Task: estimate the ML-r2SCAN+rVV10 on a learned potential's paths result for gallium vacancy (Va(Ga)) diffusion in monoclinic La3GaP4 in P2/m, No. 10 (ion charge: 3, path: the easiest).
Answer: barrier height for migration 1.47 eV

Task: estimate the ML-r2SCAN on a learned potential's paths result for aluminum interstitial migration in cubic ordered Ga0.25Al0.75As in P-43m, No. 215 (ion charge: 3, path: the easiest).
Answer: barrier height for migration 1.17 eV